# Output of a DFT surrogate for materials that may not exist (not simulated directly)

When a lithium substitutional on magnesium in ordered Mg$_{0.5}$Cd$_{0.5}$S in P3m1 (in the growth environment that most promotes this defect) is calculated with ML-r2SCAN+rVV10 with HSE06 band edges (remark: further charges may be stable), the E$_{form}$ (E$_F$ at midgap) is 0.28 eV.
When F on Se's site in MgBeSe2 in I-42d (in the growth that favours it most) is calculated with ML-r2SCAN with HSE06 band edges (remark: further charges may be stable), the E$_{form}$ (E$_F$ at midgap) is 1.42 eV.
We ran ML-r2SCAN with HSE06 band edges on the strontium vacancy in Sr$_3$P$_2$ in Ia-3 (in the growth environment that most promotes this defect) (remark: further charges may be stable) and found that its E$_{form}$ (E$_F$ at midgap) is 3.04 eV.
We ran ML-r2SCAN+rVV10 with HSE06 band edges on tellurium on the strontium site in SrTe$_2$ in I4/mcm (in the growth environment that most promotes this defect) (remark: further charges may be stable) and found that its E$_{form}$ (E$_F$ at midgap) is 1.21 eV.
When a gadolinium substitutional on indium in Ca$_3$In$_2$P$_4$ in C2/c (in the growth environment that most promotes this defect) is calculated with ML-r2SCAN with HSE06 band edges (remark: further charges may be stable), the E$_{form}$ (E$_F$ at midgap) is 0.96 eV.
When aluminum in an interstitial position in Bi$_3$Ga$_5$O$_{12}$ in Ia-3d is calculated with an ML model of the study of a defect (r2SCAN, against HSE06's band edges, with one trapped carrier's self-interaction removed) (remark: further charges may be stable), the defect formation energy at mid-gap under the most favorable growth conditions is 4.37 eV.
When Br on S's site in Al(SO4)F in C2/c (in the growth that favours it most) is calculated with ML-r2SCAN with HSE06 band edges (remark: further charges may be stable), the E$_{form}$ (E$_F$ at midgap) is 4.67 eV.
We ran ML-r2SCAN with HSE06 band edges on hydrogen in an interstitial position in SnMo$_2$O$_8$ in C2/c (in the growth environment that most promotes this defect) (remark: further charges may be stable) and found that its E$_{form}$ (E$_F$ at midgap) is -0.40 eV.
When a dysprosium substitutional on indium in ordered In$_{0.5}$Al$_{0.5}$P in I-42d (in the growth environment that most promotes this defect) is calculated with ML-r2SCAN with HSE06 band edges (remark: further charges may be stable), the E$_{form}$ (E$_F$ at midgap) is 1.81 eV.
When an antimony substitutional on tellurium in BaCaHgTe$_3$ in Cmcm (in the growth environment that most promotes this defect) is calculated with ML-r2SCAN with HSE06 band edges (remark: further charges may be stable), the E$_{form}$ (E$_F$ at midgap) is 1.15 eV.
We ran ML-r2SCAN+rVV10 with HSE06 band edges on hydrogen in an interstitial position in Rb$_2$S$_2$ in P-62m (in the growth environment that most promotes this defect) (remark: further charges may be stable) and found that its E$_{form}$ (E$_F$ at midgap) is 0.87 eV.
When an oxygen substitutional on phosphorus in CdIn$_4$P$_4$Se in R3m (in the growth environment that most promotes this defect) is calculated with ML-r2SCAN+rVV10 with HSE06 band edges (remark: further charges may be stable), the E$_{form}$ (E$_F$ at midgap) is 1.41 eV.
We ran ML-r2SCAN with HSE06 band edges on ytterbium on the arsenic site in Ba$_2$YbAsO$_6$ in Fm-3m (in the growth environment that most promotes this defect) (remark: further charges may be stable) and found that its E$_{form}$ (E$_F$ at midgap) is 1.29 eV.
When gallium in an interstitial position in ordered ZnSe$_{0.75}$S$_{0.25}$ in R3m is calculated with an ML model of the study of a defect (r2SCAN, against HSE06's band edges) (remark: further charges may be stable), the defect formation energy at mid-gap under the most favorable growth conditions is 2.52 eV.
We ran an ML model of the study of a defect (r2SCAN, against HSE06's band edges) on a magnesium substitutional on copper in CuGeON in Pmc2$_1$ (remark: further charges may be stable) and found that its defect formation energy at mid-gap under the most favorable growth conditions is 1.97 eV.
We ran ML-r2SCAN with HSE06 band edges on an aluminum substitutional on oxygen in BaAgP$_3$O$_9$ in P2$_1$2$_1$2$_1$ (in the growth environment that most promotes this defect) (remark: further charges may be stable) and found that its E$_{form}$ (E$_F$ at midgap) is 6.14 eV.
When a silver substitutional on oxygen in PbO in Pbcm is calculated with an ML model of the study of a defect (r2SCAN+rVV10, against HSE06's band edges) (remark: further charges may be stable), the defect formation energy at mid-gap under the most favorable growth conditions is 1.57 eV.
We ran ML-r2SCAN with HSE06 band edges on a bromine substitutional on oxygen in Ba$_2$YSbO$_6$ in Fm-3m (in the growth environment that most promotes this defect) (remark: further charges may be stable) and found that its E$_{form}$ (E$_F$ at midgap) is 3.10 eV.
We ran ML-r2SCAN with HSE06 band edges on a lanthanum substitutional on calcium in CaAgSb in Pnma (in the growth environment that most promotes this defect) (remark: further charges may be stable) and found that its E$_{form}$ (E$_F$ at midgap) is 0.79 eV.
We ran ML-r2SCAN with HSE06 band edges on a carbon substitutional on phosphorus in Ca$_3$Ge$_2$P$_4$ in P2$_1$/c (in the growth environment that most promotes this defect) (remark: further charges may be stable) and found that its E$_{form}$ (E$_F$ at midgap) is 2.27 eV.
We ran ML-r2SCAN+rVV10 with HSE06 band edges on the tellurium vacancy in Mg$_2$HgTe$_3$ in Cc (in the growth environment that most promotes this defect) (remark: further charges may be stable) and found that its E$_{form}$ (E$_F$ at midgap) is 2.01 eV.
When hydrogen in an interstitial position in Zn$_2$GaO$_2$N in Cmc2$_1$ is calculated with an ML model of the study of a defect (r2SCAN, against HSE06's band edges) (remark: further charges may be stable), the defect formation energy at mid-gap under the most favorable growth conditions is 0.50 eV.
When an indium substitutional on hafnium in Ca$_6$HfO$_8$ in Fm-3m (in the growth environment that most promotes this defect) is calculated with ML-r2SCAN with HSE06 band edges (remark: further charges may be stable), the E$_{form}$ (E$_F$ at midgap) is 0.07 eV.
We ran ML-r2SCAN with HSE06 band edges on polonium on the magnesium site in BaMgPoTe$_2$Se$_2$ in Cmmm (in the growth environment that most promotes this defect) (remark: further charges may be stable) and found that its E$_{form}$ (E$_F$ at midgap) is 0.32 eV.
When Na vacancy in Na5ReO6 in C2/m (in the growth that favours it most) is calculated with ML-r2SCAN with HSE06 band edges (remark: further charges may be stable), the E$_{form}$ (E$_F$ at midgap) is 1.16 eV.
We ran ML-r2SCAN+rVV10 with HSE06 band edges on scandium on the palladium site in YSc$_3$Ag$_4$Pd$_4$Se$_{12}$ in P2$_1$/m (in the growth environment that most promotes this defect) (remark: further charges may be stable) and found that its E$_{form}$ (E$_F$ at midgap) is 1.23 eV.
When tellurium on the selenium site in Ga$_2$TeSe$_2$ in Cc (in the growth environment that most promotes this defect) is calculated with ML-r2SCAN+rVV10 with HSE06 band edges (remark: further charges may be stable), the E$_{form}$ (E$_F$ at midgap) is 0.04 eV.
We ran an ML model of the study of a defect (r2SCAN, against HSE06's band edges) on a lithium substitutional on zinc in ZnIn$_2$SnP$_4$ in I-42m (remark: further charges may be stable) and found that its defect formation energy at mid-gap under the most favorable growth conditions is 0.44 eV.
When Ag vacancy in AgLaO2 in R-3m is calculated with an ML model of the study of a defect (r2SCAN, against HSE06's band edges) (remark: further charges may be stable), the defect formation energy at mid-gap under the most favorable growth conditions is 0.76 eV.
When a magnesium substitutional on samarium in SmGa$_2$O$_4$Cl in P4/mmm is calculated with an ML model of the study of a defect (r2SCAN, against HSE06's band edges, with one trapped carrier's self-interaction removed) (remark: further charges may be stable), the defect formation energy at mid-gap under the most favorable growth conditions is 1.53 eV.
We ran ML-r2SCAN+rVV10 with HSE06 band edges on antimony on the scandium site in ScSbSe$_3$ in P2$_1$/m (in the growth environment that most promotes this defect) (remark: further charges may be stable) and found that its E$_{form}$ (E$_F$ at midgap) is -0.04 eV.
We ran ML-r2SCAN+rVV10 with HSE06 band edges on a phosphorus substitutional on sulfur in GeS$_4$ in P2$_1$/c (in the growth environment that most promotes this defect) (remark: further charges may be stable) and found that its E$_{form}$ (E$_F$ at midgap) is 1.68 eV.